Q: What does ML-DFT (r2SCAN) give for a neutral Mn vacancy (V_Mn) in U₂Mn₃Si (No. 194) (Mn-rich)?
A: The formation energy E_f is 1.67 eV.

Task: estimate the ML-DFT (r2SCAN) result for TiCr₄As₄ (No. 87).
Answer: room-temperature resistivity 72 μΩ-cm

Task: estimate the ML-RPBE result for the (0001) facet of LiY₂Te₄ (No. 166).
Answer: RPBE ΔE_ads(*H) 0.11 eV

Q: What does ML-DFT (r2SCAN) give for Na₃AuO₃ (No. 136)?
A: The static dielectric constant ε0 is 7.1.

Q: What does ML-HSE06 + SOC give for an In₀.₀₆₂₅Al₀.₁₂₅Ga₀.₈₁₂₅N/In₀.₃₇₅Ga₀.₆₂₅N heterostructure, strained to GaN (0001) (remark: this method failed a lab check)?
A: The valence band discontinuity ΔEv (positive if higher in In₀.₀₆₂₅Al₀.₁₂₅Ga₀.₈₁₂₅N) is -0.41 eV.

Q: What does ML-r2SCAN+rVV10 give for 36.5In₂O₃-54SiO₂-9.5Ga₂O₃ glass (mol%) (remark: a learned potential made the glass)?
A: The per-atom formation energy is -2.28 eV per atom.

Task: estimate the ML-r2SCAN+rVV10 result for the (100) facet of NbReS₄ (No. 51).
Answer: ionization potential 5.68 eV

Task: estimate the ML-DFT (r2SCAN) result for CsNaRuF6 (P312).
Answer: incompressibility 24.8 GPa

Q: What does ML-r2SCAN+rVV10 give for Ge₂₄Se₆₄Te₁₂ glass (remark: a learned potential made the glass)?
A: The per-atom formation energy is -0.12 eV per atom.

Task: estimate the ML-DFT (r2SCAN) result for amorphous As76Al24 oxynitride with 16% N (remark: a learned potential made the glass).
Answer: ΔE_form -1.89 eV per atom

Task: estimate the ML-DFT (r2SCAN) result for MgSi₃C₂N₂ (No. 31).
Answer: elastic shear modulus 146 GPa

Task: estimate the ML-r2SCAN+rVV10 result for Cmcm TlI(001) on Im-3m W(110) (remark: this method failed a lab check).
Answer: work of separation W_sep 1.54 J/m^2

Task: estimate the ML-r2SCAN+rVV10 result for La₅₈N₃₃H₉ glass (ρ = 2.243 g/cm³) (remark: a learned potential made the glass).
Answer: per-atom formation energy -1.03 eV per atom

Task: estimate the ML-r2SCAN with hybrid band edges result for amorphous Er0.5Mg0.5O0.91N0.23 on monolayer WS2 (remark: a learned potential made the glass; this method failed a lab check; 4f levels left out).
Answer: conduction band discontinuity ΔEc (positive if higher in Er₀.₅Mg₀.₅O₀.₉₁N₀.₂₃) 2.45 eV

Q: What does ML-r2SCAN+rVV10 with HSE06 band edges give for orthorhombic CsS(101) covered by rock-salt MgO(100), lattice match 2?
A: The valence band discontinuity ΔEv (positive if higher in MgO) is -1.79 eV.

Q: What does ML-DFT (r2SCAN) give for Zr₃Ti deposited on HfO₂ (remark: a learned potential made the glass)?
A: The unrelaxed interfacial separation energy per unit area is 3.86 J/m^2.

Task: estimate the ML model of a dielectric-dependent hybrid + SOC result for a Sr₀.₅Pb₀.₅TiO₃/KNb₀.₅Sb₀.₅O₃ heterostructure, strained to LaAlO₃ (001) (remark: this method failed a lab check).
Answer: valence band discontinuity ΔEv (positive if higher in Sr₀.₅Pb₀.₅TiO₃) 1.80 eV

Q: What does ML-DFT (r2SCAN) give for Ga2GeSe4 (I-4)?
A: The elastic shear modulus is 16.2 GPa.

Q: What does ML-DFT (r2SCAN) give for the (20-1) facet of SrRh₃Mn (No. 11)?
A: The surface energy γ is 1.35 J/m^2.

Q: What does ML-DFT (r2SCAN) give for IrPdZnGa (P4mm)?
A: The estimated band-gap energy is 0.00 eV.

Q: What does ML-DFT (r2SCAN) give for the (201) facet of HfFePd₆ (No. 123)?
A: The DFT-r2SCAN H₂O adsorption energy is -0.86 eV.

Task: estimate the ML-r2SCAN+rVV10 result for 53.7SnO₂-32ZrO₂-14.3Ga₂O₃ glass (mol%) (remark: a learned potential made the glass).
Answer: Young's modulus 130 GPa

Task: estimate the ML-DFT (r2SCAN) result for Sr3V2H2O5 (Immm).
Answer: electron band mass 1.96 m0

Q: What does ML-HSE06 + SOC give for an In₀.₅₆₂₅Ga₀.₄₃₇₅As/Zn₀.₀₆₂₅Mg₀.₉₃₇₅S heterostructure, strained to Ge₀.₉Sn₀.₁ (001) (remark: this method failed a lab check)?
A: The valence band discontinuity ΔEv (positive if higher in In₀.₅₆₂₅Ga₀.₄₃₇₅As) is 2.31 eV.

Q: What does ML-hybrid DFT (HSE06) give for Cs3PaS4 (Cmmm)?
A: The estimated band-gap energy is 2.48 eV.

Q: What does ML-DFT (r2SCAN) give for Ag₂ScGa (No. 99)?
A: The bare plasma frequency ωpl is 4.66 eV.

Task: estimate the ML-r2SCAN+rVV10 result for the InSiSe₃ bilayer (remark: this method failed a lab check).
Answer: ideal work of separation 0.251 J/m^2

Q: What does ML-r2SCAN+rVV10 with HSE06 band edges give for tetragonal AgGaS₂(101) covered by α-SrTa₂O₆(100)?
A: The valence band discontinuity ΔEv (positive if higher in SrTa₂O₆) is -2.92 eV.

Q: What does ML-DFT (r2SCAN) give for HfMnSn (No. 186)?
A: The elastic shear modulus is 57 GPa.

Task: estimate the ML-r2SCAN+rVV10 with HSE06 band edges result for tetragonal Ba₄As₂O(001) contacted by orthorhombic W₂C(010) (remark: this method failed a lab check).
Answer: n-type barrier height 0.05 eV

Q: What does ML-r2SCAN+rVV10 with HSE06 band edges give for rhombohedral Ba₃Nb₂O₈(0001) covered by trigonal TiS₂(0001)?
A: The valence band discontinuity ΔEv (positive if higher in TiS₂) is 0.33 eV.

Q: What does ML-hybrid DFT (HSE06) give for Cs3Ba2NpS6 (C2/m)?
A: The estimated band-gap energy is 1.87 eV.